Machine-learning estimates, not calculations

* spinel MgSc2S4 (110) grown on cubic TiPtSn (110): ML-predicted r²SCAN+rVV10 work of separation W_sep 1.26 J/m²
* pyrochlore Bi2Ru2O7 (100) grown on cubic Y2Ti2O7 (100): ML-predicted r²SCAN+rVV10 (remark: this method failed a lab check: work of separation) work of separation W_sep 1.52 J/m²
* orthorhombic BaPd (010) grown on tetragonal CuAlS2 (101): ML-predicted r²SCAN+rVV10 (remark: this method failed a lab check: work of separation) work of separation W_sep 1.25 J/m²
* t-HfO2 (001) grown on tetragonal K2PdCl4 (001): ML-predicted r²SCAN+rVV10 work of separation W_sep 0.24 J/m²
* α-Co2Si (001) grown on orthorhombic As2SO6 (001): ML-predicted r²SCAN+rVV10 (remark: this method failed a lab check: work of separation) work of separation W_sep 0.89 J/m²
* cubic LuMg (110) grown on tetragonal ZnF2 (110): ML-predicted r²SCAN+rVV10 (remark: this method failed a lab check: work of separation) work of separation W_sep 3.24 J/m²
* hexagonal Tm (0001) grown on cubic TmAu (111): ML-predicted r²SCAN+rVV10 work of separation W_sep 2.67 J/m²
* cubic LiZn (111) grown on 3C-Ag (110): ML-predicted r²SCAN+rVV10 work of separation W_sep 1.82 J/m²
* cubic YSe (100) grown on hexagonal Mo2GaC (0001): ML-predicted r²SCAN+rVV10 work of separation W_sep 2.23 J/m²
* Fd-3m ZrMo2(100) on Fd-3m LaNi2(110): ML-predicted r²SCAN+rVV10 work of separation W_sep 3.49 J/m²
* cubic Ar (100) grown on SiO2 (001) [I-42d]: ML-predicted r²SCAN+rVV10 work of separation W_sep 0.13 J/m²
* R-3m LiPb(11-20) on Cmcm ZrGe2(021): ML-predicted r²SCAN+rVV10 work of separation W_sep 1.15 J/m²
* Sr (111) deposited on MoSi2 (110): ML-predicted r²SCAN+rVV10 (remark: this method has passed no lab check, and failed one on pairs that react) work of separation W_sep 1.64 J/m²
* monoclinic Ta2Te3 (20-1) grown on cubic NaF (100): ML-predicted r²SCAN+rVV10 (remark: this method failed a lab check: work of separation) work of separation W_sep 0.26 J/m²
* NiAl (110) deposited on SrHfO3 (001): ML-predicted r²SCAN+rVV10 (remark: this method failed a lab check: a work of adhesion's change between two substrates) work of separation W_sep 1.45 J/m²
* cubic ScPd3 (111) grown on hexagonal C (0001): ML-predicted r²SCAN+rVV10 work of separation W_sep 0.65 J/m²